Estimated by a model fitted to DFT

formula; functional; remark; work of separation [J/m²]
Pm-3m LaPd3(110)/P31c germanium nitride (10-10) interface; ML-estimated r²SCAN+rVV10; this method failed a lab check: work of separation; 3.18